ML estimates (not calculations):

Within ML-r²SCAN with HSE06's shift, amorphous As21Ge18Sb6Te55 (remark: a learned potential made the glass; this method failed a lab check) is found to have a predicted Tauc gap energy E<sub>T</sub> of 0.6 eV.
Rh and Co on each other's sites in Co<sub>3</sub>Pd<sub>4</sub>Rh<sub>2</sub> [R-3m] (charge: 0) was studied in ML-r²SCAN, where its formation energy of a pair of neighbouring anti-site defects equals 0.0 eV.
Within ML-r²SCAN, LiCaPO4 [P61] (at 300 K) is found to have a monoisotopic lattice thermal conductivity of 2.1 W/(m·K).
Within ML-r²SCAN, amorphous Si50Y50 oxynitride with 14% N (remark: a learned potential made the glass) is found to have a ΔE<sub>f</sub> of -3.1 eV/atom.
Within ML-r²SCAN+U and HSE06, Ba3FeV2O9 [C2/m] is found to have an ε(0) of 34.
Si<sub>0.94</sub>Ti<sub>0.06</sub>O<sub>x</sub>N<sub>y</sub> glass (N/(N+O) = 0.2) was studied in ML-r²SCAN+rVV10 (remark: a learned potential made the glass), where its density ρ equals 2.5 g cm⁻³.
Within ML-r²SCAN+rVV10 with HSE06 band edges, the tetragonal AgGaS<sub>2</sub> (101)/cubic CdS (100) heterojunction, fit 2 is found to have a valence-band offset (AgGaS<sub>2</sub> minus CdS) of 0.3 eV.
Within ML-r²SCAN+rVV10 with HSE06 band edges, a W (110)/NaTaO<sub>3</sub> (001) (orthorhombic perovskite type) stack is found to have an electron Schottky barrier of 0.2 eV.